| Formula | Method | Remark | Effective work function [eV] |
|---|---|---|---|
| a-ZrO2/crystalline MgW interface | ML-DFT (r2SCAN) | a learned potential made the glass; this method failed a lab check | 3.57 |
| crystalline WZr on amorphous HfSiO4 with 2 O/nm² between them | ML-DFT (r2SCAN) | a learned potential made the glass; this method failed a lab check | 4.05 |
| a-HfO2/crystalline Hf3YN4 interface | ML-DFT (r2SCAN) | a learned potential made the glass; this method failed a lab check | 3.37 |
| a-HfO2/WSi3 interface | ML-DFT (r2SCAN) | a learned potential made the glass; this method failed a lab check | 3.89 |
| a-SiO2/Pd3Cu interface | ML-DFT (r2SCAN) | a learned potential made the glass; this method failed a lab check | 4.73 |
| a-HfO2/Lu3Pd interface | ML-DFT (r2SCAN) | a learned potential made the glass; this method failed a lab check | 3.29 |
| a-Al2O3/crystalline Mo3AlC4 interface | ML-DFT (r2SCAN) | a learned potential made the glass; this method failed a lab check | 3.92 |
| a-HfSiO4/Ti3Ta interface | ML-DFT (r2SCAN) | a learned potential made the glass; this method failed a lab check | 4.00 |
| a-ZrO2/Hf3Ca interface | ML-DFT (r2SCAN) | a learned potential made the glass; this method failed a lab check | 3.56 |
| a-Al2O3/PtZn interface | ML-DFT (r2SCAN) | a learned potential made the glass; this method failed a lab check | 4.33 |
| crystalline HfNbC2 on amorphous Al2O3 | ML-DFT (r2SCAN) | a learned potential made the glass; this method failed a lab check | 3.87 |
| crystalline PtTa on amorphous ZrO2 | ML-DFT (r2SCAN) | a learned potential made the glass; this method failed a lab check | 4.07 |
| a-SiO2/TaN interface | ML-DFT (r2SCAN) | a learned potential made the glass; this method failed a lab check | 3.96 |
| a-HfO2/crystalline CoTiN2 interface | ML-DFT (r2SCAN) | a learned potential made the glass; this method failed a lab check | 4.07 |
| a-ZrO2/Nb3Sc interface | ML-DFT (r2SCAN) | a learned potential made the glass; this method failed a lab check | 3.71 |
| Cu3Sb on amorphous Al2O3 | ML-DFT (r2SCAN) | a learned potential made the glass; this method failed a lab check | 4.38 |